Values estimated by a neural network for known or invented materials:

- Ba3LaMg3NbO10 [R32]: ML-r2SCAN meta-GGA minimal lattice thermal conductivity (k_min) 1.24 W m⁻¹ K⁻¹
- Sc3Cu4Ni2As6 [Pnma]: ML-r2SCAN meta-GGA (remark: probably metallic, and in good metals electrons carry most of the heat) minimal lattice thermal conductivity (k_min) 0.92 W m⁻¹ K⁻¹
- Bi2Sn3O6 [C2/m]: ML-r2SCAN+rVV10 minimal lattice thermal conductivity (k_min) 0.492 W m⁻¹ K⁻¹
- Ta2Mn4Zn3Rh9 [Cmmm]: ML-r2SCAN meta-GGA (remark: probably metallic, and in good metals electrons carry most of the heat) minimal lattice thermal conductivity (k_min) 1.05 W m⁻¹ K⁻¹